Estimated by a model fitted to DFT

When a film of tetragonal Mn2Au(001) on hexagonal Ti(0001) is calculated with ML-r2SCAN+rVV10, the work of interfacial separation is 3.9 J/m2. We ran ML-r2SCAN+rVV10 on Pnma MoGe2(001) on I4/mmm Dy2O2Te(101) (remark: this method failed a lab check: work of separation) and found that its work of interfacial separation is 1.3 J/m2. When a film of orthorhombic PtSi(100) on tetragonal BaTiO3(100) is calculated with ML-r2SCAN+rVV10 (remark: this method failed a lab check: work of separation), the work of interfacial separation is 2 J/m2. When Fm-3m CoSi2(111) on R-3 BaSnF6(01-12) is calculated with ML-r2SCAN+rVV10 (remark: this method failed a lab check: work of separation), the work of interfacial separation is 0.6 J/m2. We ran ML-r2SCAN+rVV10 on a film of fcc Pd(111) on cubic LaMg(110) and found that its work of interfacial separation is 4.1 J/m2. We ran ML-r2SCAN+rVV10 on a film of orthorhombic SrRuO3(010) on γ-Bi2MoO6(110) (remark: this method failed a lab check: work of separation) and found that its work of interfacial separation is 1.3 J/m2. We ran ML-r2SCAN+rVV10 on a film of hexagonal LaZn5(0001) on cubic ScSe(100) and found that its work of interfacial separation is 1.4 J/m2. We ran ML-r2SCAN+rVV10 on a film of trigonal Ta2C(10-10) on cubic PbS(110) (remark: this method failed a lab check: work of separation) and found that its work of interfacial separation is 2.5 J/m2.